Estimates, from a fitted model

Columns: ML-estimated formation enthalpy [eV/atom]; ML-estimated Debye temperature [K]
TmNiIr$_4$ is -0.40, 282
Hf3O3P2 (Cm) is -2.74, 372
cerium(IV) germanate (CeGeO$_4$) is -2.84, 438
FeAg$_2$GeS$_4$ is -0.42, 244
MnMg$_2$ is 0.03, 388
Al2SiO4Cl2 is -2.95, 517
HfLaSe$_3$ is -1.87, 224
MgH$_2$SeO$_5$ is -1.51, 440
praseodymium iron sulfide (PrFeS3) is -1.51, 301
Mg$_{0.54}$Cd$_{0.46}$O is -2.24, 519
Ni$_2$MoO$_5$ is -1.63, 458
HgTeO4 (Pmn21) is -0.90, 255
Mg$_8$Ti$_3$AsHO$_{17}$ is -2.91, 665
P$_2$FeOs is -0.46, 472
BiTa$_3$O$_9$ is -2.71, 384
Sb$_3$S$_2$Se is -0.26, 199
Mn$_3$Ga$_2$(GeO$_4$)$_3$ is -2.12, 539
Hf3Si is -0.60, 270
Zr$_6$Si$_5$O is -1.30, 489
CrHf$_2$ is -0.04, 222
Pb$_{0.06}$Cu$_{0.94}$AsO$_{5.5}$H$_4$ is -1.14, 384
Fe$_{2.992}$O$_{3.8}$S$_{0.2}$ is -1.57, 464
RbZr is 0.19, 111
MnMo$_2$ is 0.03, 399